Within ML-r2SCAN+rVV10, Mo3CaTe3 [P63/m, #176] is found to have a phonon cut-off frequency ν_max of 276 cm-1.
AgMnAsO4 [Imma] was studied in ML-r²SCAN, where its phonon cut-off frequency ν_max equals 789 cm-1.
Sn(SCP)F [Pnma] was studied in ML-r2SCAN+rVV10, where its phonon cut-off frequency ν_max equals 1466 cm-1.
Within ML-r²SCAN, Gd2Hf4O11 [C2/c] is found to have a phonon cut-off frequency ν_max of 767 cm-1.